Estimates for ideal, clean interfaces

Pnma LaAsTe(101) on Immm Rb2PtS2(011) by ML-estimated r2SCAN+rVV10 => W_sep 0.37 J m⁻²
Cmcm ZrSi(001) on P63/mmc InGaO3(0001) by ML-estimated r2SCAN+rVV10 (remark: this method failed a lab check: work of separation) => W_sep 1.78 J m⁻²
P63/m Ti3Se4(10-10) on Fd-3m MgRh2O4(110) by ML-estimated r2SCAN+rVV10 (remark: this method failed a lab check: work of separation) => W_sep 2.93 J m⁻²
L10 MnPt(001)/tetragonal CoPt(100) junction by ML-estimated r2SCAN+rVV10 => W_sep 4.58 J m⁻²
Fd-3m Ti2C(111) on Fd-3m ZnGa2O4(111) by ML-estimated r2SCAN+rVV10 (remark: this method failed a lab check: work of separation) => W_sep 4 J m⁻²
orthorhombic CaAg(010)/rhombohedral CaMgC2O6(10-14) junction by ML-estimated r2SCAN+rVV10 (remark: this method failed a lab check: work of separation) => W_sep 0.9 J m⁻²
Ag(001)–CuAl2-structured Ta2Si(112) interface by ML-estimated r2SCAN+rVV10 (remark: this method has passed no lab check, and failed one on pairs that react) => W_sep 2.64 J m⁻²
rhombohedral NiS(02-21)/CsCl-type SmRh(110) junction by ML-estimated r2SCAN+rVV10 => W_sep 2.61 J m⁻²
Tl(0001)–C49-structured ZrSi2(001) interface by ML-estimated r2SCAN+rVV10 (remark: this method has passed no lab check, and failed one on pairs that react) => W_sep 1.23 J m⁻²
monoclinic V2O5(001)/rhombohedral Sb2TeSe2(0001) junction by ML-estimated r2SCAN+rVV10 => W_sep 0.32 J m⁻²
bcc Na(110)/monoclinic Pd5B2(100) junction by ML-estimated r2SCAN+rVV10 => W_sep 1.81 J m⁻²
P4mm BaTiO3(210) on Fd-3m ZnFe2O4(110) by ML-estimated r2SCAN+rVV10 => W_sep 1.56 J m⁻²
orthorhombic YGe3(010)/bcc Cr(110) junction by ML-estimated r2SCAN+rVV10 => W_sep 3.49 J m⁻²
bcc Mo(110)/cubic TiRu(110) junction by ML-estimated r2SCAN+rVV10 => W_sep 6.05 J m⁻²
V(110)–orthorhombic perovskite-structured YAlO3(010) interface by ML-estimated r2SCAN+rVV10 (remark: this method failed a lab check: a work of adhesion's change between two substrates) => W_sep 3.09 J m⁻²
rhombohedral BaTiF6(01-12)/orthorhombic K2Se3(010) junction by ML-estimated r2SCAN+rVV10 => W_sep 0.52 J m⁻²
MAX-phase Zr2InN(0001)/antifluorite Li2O(111) junction by ML-estimated r2SCAN+rVV10 (remark: this method failed a lab check: work of separation) => W_sep 1.16 J m⁻²
hexagonal WN(0001)/hexagonal YB2(10-11) junction by ML-estimated r2SCAN+rVV10 => W_sep 5.25 J m⁻²
c-BN(100)/monoclinic AlNbO4(20-1) junction by ML-estimated r2SCAN+rVV10 => W_sep 1.77 J m⁻²
cubic BaS(100)/cubic RbF(100) junction by ML-estimated r2SCAN+rVV10 => W_sep 0.32 J m⁻²
hexagonal Ti(10-11)/hexagonal Pt2Si3(0001) junction by ML-estimated r2SCAN+rVV10 => W_sep 4.08 J m⁻²
tetragonal PdHg(101)/rock-salt MgO(100) junction by ML-estimated r2SCAN+rVV10 (remark: this method failed a lab check: work of separation) => W_sep 0.64 J m⁻²
L10 NbIr(101)/cubic HfO2(111) junction by ML-estimated r2SCAN+rVV10 (remark: this method failed a lab check: work of separation) => W_sep 1.62 J m⁻²
F-43m NbFeSb(110) on Pmc21 ScAlN2(010) [wurtzite (10-10)] by ML-estimated r2SCAN+rVV10 => W_sep 2.09 J m⁻²